Machine-learning estimates for real and hypothetical materials (not simulated directly).

When PaInAuI8Cl (#1) is calculated with ML-r2SCAN+rVV10 shifted to the HSE06 gap, the n∞ is 2.2. We ran ML-DFT-r2SCAN on the Ca-Pd-Ag-In compound CaPdAg2In (#44) and found that its unscreened intraband plasma energy is 5.8 eV.